These calculated values have been blurred a little, so none is exact

zinc-blende SiGe (space group F-43m), O at an interstitial site immediately neighbouring H at an interstitial site, an ordered alloy by approximate HSE06 -> binding energy (positive if they attract) (between neutral defects) 0.46 eV
HfO2 (space group Pca21), O-site F with an adjacent O vacancy [+3], polar orthorhombic by approximate r2SCAN (remark: The guest and the vacancy have formal charges of one sign, so they may repel, and be kept together only by the definition) -> energy barrier for diffusion (excluding formation) (along [0 0 1]) 1.31 eV
4H-SiC, interstitial O atom directly beside one As atom in place of a host Si atom by approximate HSE06 -> binding energy with the Fermi level at mid-gap -0.08 eV
BAs (space group F-43m), vacancy-mediated Al_B (V_B partner) [-3], zinc-blende by approximate HSE06 (remark: The r2SCAN search in 216 sites also met a path whose top is at only about 3.4 eV) -> hopping barrier for long-range diffusion (in all three dimensions) 3.68 eV
β-Ga2O3, vacant Ga site by approximate HSE06 (remark: v_Ga(+1) can rearrange into a lower defect; the host may rearrange around v_Ga(+1); v_Ga can rearrange into a lower defect) -> (+1/-1) level measured from the valence band maximum 1.61 eV
rutile GeO2, +1 state of interstitial Mn atoms, unpaired electrons: 4 by approximate r2SCAN (remark: At the lowest form or the saddle a carrier is only weakly bound, and spreads over much of the supercell) -> energy barrier for diffusion (excluding formation) (along [0 0 1]) 0.91 eV
α-Al2O3, 1NN complex of Ge on the Al sublattice with substitutional C on the O site by approximate HSE06 -> transition level above valence band (0/-1) 4.51 eV
bixbyite In2O3, Si on the In site beside an Al_In substitution by approximate HSE06 -> position of the +2/+1 level above the VBM 0.72 eV
β-Si3N4, 1NN complex of Mg substituting for Si with one Ge atom in place of a host Si atom by approximate HSE06 (remark: Ge_Si–Mg_Si(-2) is lower with its parts further apart) -> binding energy for E_F pinned at mid-gap 0.19 eV
AlAs, Te on the As site paired with a As vacancy, q = +2, zinc-blende by approximate r2SCAN (remark: The guest and the vacancy have formal charges of one sign, so they may repel, and be kept together only by the definition) -> energy barrier for diffusion (excluding formation) (in all three dimensions) 2.9 eV
cuprite (Cu2O), Zn occupying one Cu site next to substitutional Zn on the Cu site by approximate HSE06 -> binding energy for E_F pinned at the valence band's top -0.42 eV
bixbyite Sc2O3, Li on interstitial sites [+1] by approximate r2SCAN -> hopping barrier for long-range diffusion (in all three dimensions) 0.42 eV
rock-salt MgO, nearest-neighbour configuration of a single Li atom replacing Mg and one Li atom in place of a host Mg atom by approximate HSE06 -> fixed-charge binding energy (q = -2) -0.25 eV
ZnTe (space group F-43m), N migration by the interstitial mechanism, zinc-blende, charge 0, unpaired electrons: 1 by approximate r2SCAN (remark: The search reached its limit of time before it had tried every likely hop, so a lower path is likelier than usual) -> rate-limiting migration barrier (in all three dimensions) 0.72 eV
zircon, ZrSiO4, substitutional Al on the Si sublattice paired with N in place of one O atom by approximate HSE06 (remark: Al_Si–N_O(+6) has rearranged away from the named sites; Al_Si–N_O(+6) may not be converged; N_O(+5) can rearrange into a lower defect; N_O(+5) may not be converged; the host may rearrange around N_O(+5)) -> binding energy (positive if they attract) (Al_Si(+1) + N_O(+5) → Al_Si–N_O(+6)) 5.13 eV
wurtzite GaN, Zn-on-Ga substitution with Fe on the Ga sublattice as its nearest neighbour by approximate HSE06 -> defect-pair binding energy for Fe_Ga(0) + Zn_Ga(0) → Fe_Ga–Zn_Ga(0) 0.34 eV